Machine-learning estimates, not calculations

[ML-predicted HSE06] zinc-blende SiC, As occupying one C site as a nearest neighbour of a single Pt atom replacing C: association energy for As_C(+1) + Pt_C(-1) → As_C–Pt_C(0) = 0.4 eV
[ML-predicted HSE06] wurtzite BeO in P63mc, substitutional La on the Be site and a vacancy on the Be sublattice side by side (remark: shallow levels aren't counted): ε(+1/0) referenced to the valence band edge = 1.79 eV